Values estimated by a neural network for known or invented materials (not first-principles results).

| Crystal | Theory | Remark | Result |
|---|---|---|---|
| a-Se0.59Si0.22Ge0.19 | ML-hybrid DFT (HSE06) | a learned potential made the glass | predicted gap without tail states 2.45 eV |
| a-Se0.37Si0.31Te0.18Sb0.14 | ML-hybrid DFT (HSE06) | a learned potential made the glass | predicted gap without tail states 2.07 eV |
| a-Si0.6Al0.16Y0.12Sc0.12O1.8 | ML-hybrid DFT (HSE06) | a learned potential made the glass | predicted Eg (with band tails) 5.77 eV |
| amorphous As92Y8 oxynitride with 12% N | ML-hybrid DFT (HSE06) | a learned potential made the glass | predicted Eg (with band tails) 3.73 eV |